Estimates, from a fitted model

For each compound: ML-estimated low-frequency dielectric constant; ML-estimated θ_D [K]; ML-estimated thermal conductivity k [W/(m K)]; ML-estimated band gap [eV]; ML-estimated formation enthalpy [eV/at.]
Cu3 Mn1 O12 Zr4 26 497 3.12 2.0 -2.70
Cl0.3O0.7 5.2 199 2.19 4.4 -0.02
Ba2Y0.92Gd0.08NbCe0.016O6.032 42 448 2.80 3.9 -3.44
Ga2 Na4 O5 8 431 3.73 4.2 -2.03
Eu1 S6 Ta1 Ti1 36 254 1.77 0.8 -1.51
La2 Ni1 O6 Sn1 20 429 3.03 3.1 -2.79
Nd3 O10 Pb2 Y1 21 374 1.63 2.6 -2.79
Bi2 In1 O8 Sr2 Tm1 27 322 1.10 3.0 -2.40
C4 Co1 Li1 O4 3.5 310 4.98 4.1 -0.88
Na1 Ni1 O4 V1 8 487 3.75 2.2 -2.08
PbZr0.55Ti0.45O3 280 305 1.64 3.6 -2.61
Mg0.29Ni0.71O 10 664 16.6 3.9 -1.79
Br3 I4 Ru1 Si1 5.8 110 0.78 1.5 -0.44
cubic Ba0.3Sr0.7TiO3 (Pm-3m, No. 221) 527 506 5.4 3.3 -3.45
Pb0.95Bi0.05Se 270 167 1.39 0.18 -0.49
As1 Ga1 S6 Ti1 16 246 1.82 1.7 -0.75
Gd0.98Er0.02Cl3O9 6.3 266 1.97 6.4 -0.78
Ba4EuB3O10 12 323 2.20 3.3 -3.17
LiNi0.9Zn0.1PO4 7.5 626 3.90 5.0 -2.30
Hf1 Mo2 O6 21 515 6.0 0.69 -2.62
Gd1 Nb1 O6 Zn2 23 423 1.90 3.7 -2.72
Al1 Bi1 O7 Si2 11 481 2.47 4.6 -2.75
O8 Pr1 Rb1 S2 9 341 1.74 7.2 -2.37
B3 Gd1 O10 Sr4 11 408 1.53 5.8 -3.25
orthorhombic Fe4 Mg1 O8 Sr1 (Imm2, No. 44) 15 455 4.24 2.3 -2.14
Cd2 Si1 23 273 7.4 0.51 0.02
CuF (F-43m) 7.9 225 2.11 2.5 -1.19
Ca0.48Ba0.52MnO3 33 469 2.22 1.9 -2.57
Co1 Mn1 O6 Pr2 18 406 2.59 1.2 -2.80
Ca2 K3 O6 Sb1 10 453 2.68 4.4 -2.35
As2Ni2S7 11 268 3.79 1.2 -0.28
Ni3W2O9 13 456 5.1 3.0 -1.86